At the ML-r2SCAN level, In2La5Si2 (Cmce, no. 64) shows an elastic constant (C44) of 21 GPa.
According to ML-r2SCAN, Ag5Ni4Zn (P4/mmm) has an elastic constant (C44) of 68 GPa.
At the ML-r2SCAN level, FeLaOSb (P4/nmm, no. 129) shows an elastic constant (C44) of 32 GPa.
At the ML-r2SCAN level, Be2O7SiSm2 (P2/m, no. 10) shows an elastic constant (C44) of 93 GPa.
At the ML-r2SCAN level, Al2SeSr2 (R-3m, no. 166) shows an elastic constant (C44) of 22 GPa.
According to ML-r2SCAN, CuPd2Si4 (P1, no. 1) has an elastic constant (C44) of 57 GPa.
At the ML-r2SCAN level, AlPtY (P-62m, no. 189) shows an elastic constant (C44) of 60 GPa.
At the ML-r2SCAN level, Fe4HfMg4Zn8 (C2/m, no. 12) shows an elastic constant (C44) of 51 GPa.
According to ML-r2SCAN and PBEsol+U, Cr2FeNi4S7 (Cm, no. 8) has an elastic constant (C44) of 42 GPa.
According to ML-r2SCAN+rVV10, Si6H4N2O7 (P21) has an elastic constant (C44) of 20 GPa.
At the ML-r2SCAN level, Al2Ir3Mo (P4/mmm, no. 123) shows an elastic constant (C44) of 181 GPa.
At the ML-r2SCAN level, CaMn2C2 (I4/mmm) shows an elastic constant (C44) of 33 GPa.
According to ML-r2SCAN, Tb2TiNi (P4mm) has an elastic constant (C44) of 31 GPa.
At the ML-r2SCAN level, Pd5Rh3 (I-4m2) shows an elastic constant (C44) of 99 GPa.
At the ML-r2SCAN level, Ag5LaMg4 (P4/mmm, no. 123) shows an elastic constant (C44) of 42 GPa.
At the ML-r2SCAN level, CuFeOTe (P4/nmm, no. 129) shows an elastic constant (C44) of 15 GPa.
At the ML-r2SCAN level, Ba5Mg4Ag4 (I4/m) shows an elastic constant (C44) of 11 GPa.
At the ML-r2SCAN level, AuBaGaMg2 (I4mm, no. 107) shows an elastic constant (C44) of 19 GPa.
At the ML-r2SCAN level, scheelite thulium vanadate shows an elastic constant (C44) of 64 GPa.
According to ML-r2SCAN, Ga4NaNiPd2 (R-3m, no. 166) has an elastic constant (C44) of 21 GPa.
At the ML-r2SCAN level, Fe4Pt5Rh6Zn3 (C2, no. 5) shows an elastic constant (C44) of 110 GPa.
According to ML-r2SCAN, Ge2PrV2 (I4/mmm, no. 139) has an elastic constant (C44) of 77 GPa.
According to ML-r2SCAN, Cu6NiSi (P-6m2, no. 187) has an elastic constant (C44) of 47 GPa.
According to ML-r2SCAN+U, barium fluorosilicate (R-3, no. 148) has an elastic constant (C44) of 31 GPa.